Task: estimate the ML-r2SCAN with HSE06 band edges result for the F_{i} defect in tetragonal CaB2F8 (P4/nnc) (in the growth regime where the defect forms most readily) (remark: further charges may be stable).
Answer: defect formation energy E^f for a mid-gap Fermi level 0.21 eV

Q: What does ML-r2SCAN give for the (211) surface of Li2HgO2 (I4/mmm)?
A: The ionization potential (IP) is 5.28 eV.

Task: estimate the ML-r2SCAN+rVV10 result for orthorhombic Bi2ScNaRb2 (Ibam) (temperature: 300).
Answer: κL (avg., isotopically pure, 300 K, r2SCAN-BTE) 1.17 W/(m·K)

Task: estimate the ML-r2SCAN result for the Pt3Cd/a-HfO2 interface, interfacial oxygen 7 nm⁻² (remark: a learned potential made the glass; this method failed a lab check).
Answer: eWF 5.96 eV

Task: estimate the ML-r2SCAN+rVV10 result for amorphous Hf78Al11Pb11 oxide (remark: a learned potential made the glass).
Answer: energy of formation from the elements -3.49 eV per atom

Task: estimate the ML-r2SCAN with HSE06's shift result for aluminum-germanium-tellurium-selenium glass (9 at.% Al, 13 at.% Ge, 58 at.% Te and 20 at.% Se) (remark: a learned potential made the glass; this method failed a lab check).
Answer: predicted Tauc gap energy ET 0.76 eV

Q: What does ML-r2SCAN give for orthorhombic Ir2RhBa4O10 (Cmc2_1)?
A: The shear modulus of elasticity is 46.1 GPa.

Q: What does ML-r2SCAN give for rhombohedral ZnSF6 (R-3) (temperature: 300)?
A: The κL (avg., isotopically pure, 300 K, r2SCAN-BTE) is 2.37 W/(m·K).

Task: estimate the ML-r2SCAN+rVV10 with HSE06 band edges result for the Va_{As} defect in orthorhombic ordered Na1.5Li1.5As (Aem2) (in the growth regime where the defect forms most readily) (remark: further charges may be stable).
Answer: defect formation energy E^f for a mid-gap Fermi level 0.75 eV

Task: estimate the ML-r2SCAN+rVV10 result for the (0001) surface plane of rhombohedral PtTi3N (R-3c).
Answer: work function 4.50 eV

Q: What does ML-DD-RSH-CAM give for the Gd_{Cd} defect in tetragonal CdBaO2 (P-4m2) (remark: further charges may be stable; 4f levels left out)?
A: The (0/+1) thermodynamic transition level above the valence band edge is 3.25 eV.

Task: estimate the ML-rev-vdW-DF2 result for orthorhombic CdSrGeS4 (Ama2).
Answer: heat of formation -1.05 eV per atom

Task: estimate the ML-r2SCAN+rVV10 result for a Pd(001) coating on Ta-ended Ta2N(0001) (ε-Fe2N structure) (remark: this method failed a lab check).
Answer: work of separation W_sep 5.81 J m⁻²

Q: What does ML-r2SCAN+rVV10 with HSE06 band edges give for a Pt(001) coating on Si-ended La2SiO5(010) (X1 oxyorthosilicate structure)?
A: The electron injection barrier is 3.15 eV.

Q: What does ML-r2SCAN with HSE06 band edges give for Ta on β-Ga2O3(001) (remark: this method failed a lab check)?
A: The electron injection barrier is 0.01 eV.

Q: What does ML-HSE06 with spin–orbit coupling give for ZnSe/In0.4375Al0.0625Ga0.5As, coherently strained to (001)-oriented ZnTe (remark: this method failed a lab check)?
A: The Ev(first layer) - Ev(second layer) is -0.68 eV.

Q: What does ML-r2SCAN give for the (100) surface plane of tetragonal Ga3ZnCu2SnRh (P4/nmm)?
A: The energy of adsorption of H2O (r²SCAN meta-GGA) is -0.40 eV.

Task: estimate the ML-r2SCAN result for Na3LiW2Mo4Se8 (P-1) (temperature: 300).
Answer: κL (avg., isotopically pure, 300 K, r2SCAN-BTE) 1.67 W/(m·K)

Task: estimate the ML-r2SCAN+rVV10 result for monolayer WSSe (Se side down) on Al(110).
Answer: Wad (unrelaxed) 0.48 J m⁻²

Q: What does ML-r2SCAN give for the IrMg/a-ZrO2 interface (remark: a learned potential made the glass; this method failed a lab check)?
A: The eWF is 3.65 eV.

Task: estimate the ML-HSE06 result for triclinic NiCuLa2O6 (P-1).
Answer: predicted band gap Eg 0.87 eV

Task: estimate the ML-r2SCAN result for monoclinic CuAg2P2O7 (C2/c) (remark: without LO-TO splitting).
Answer: highest-frequency Γ mode without LO–TO splitting 1149 cm^-1

Task: estimate the ML-r2SCAN result for tetragonal Sc4Cu3Ba3O12 (I4/mcm).
Answer: incompressibility 133 GPa

Q: What does ML-HSE06 with spin–orbit coupling give for Al0.0625Ga0.9375N/In0.0625Al0.875Ga0.0625N on In0.1875Ga0.8125N(0001) (remark: this method failed a lab check)?
A: The Ec(second layer) - Ec(first layer) is 0.79 eV.

Task: estimate the ML-HSE06 with spin–orbit coupling result for In0.625Al0.0625Ga0.3125P/GaAs, coherently strained to (001)-oriented GaP (remark: this method failed a lab check).
Answer: Ec(second layer) - Ec(first layer) 0.14 eV

Task: estimate the ML-r2SCAN+rVV10 result for Pm-3m MgAu(110) on R-3m Ba2NF(10-14) (remark: this method failed a lab check).
Answer: work of separation W_sep 1.04 J m⁻²

Q: What does ML-r2SCAN with HSE06's shift give for Ta20.6B11.1O68.3 glass (remark: a learned potential made the glass; this method failed a lab check)?
A: The predicted Tauc gap energy ET is 4.83 eV.

Q: What does ML-r2SCAN give for the (20-21) surface plane of hexagonal Bi6La3P3N4 (P6_3/mmc)?
A: The work function is 3.64 eV.

Task: estimate the ML-r2SCAN result for hexagonal Rh3Ti3Ge2Si (P-62m).
Answer: heat of formation -0.89 eV per atom

Task: estimate the ML-r2SCAN result for Zn and Si on each other's sites in Zn2Si (Fm-3m) (charge: 0).
Answer: formation energy of a close antisite pair 0.84 eV

Task: estimate the ML-r2SCAN+rVV10 result for Im-3m Mo(110) on I-42m Cu2CdGeTe4(001) (remark: this method failed a lab check).
Answer: work of separation W_sep 2.28 J m⁻²

Q: What does ML-r2SCAN give for the neutral Va_{Hf} defect in tetragonal HfSiO4 (I4_1/a) (Hf-rich growth conditions)?
A: The E_f is 16.49 eV.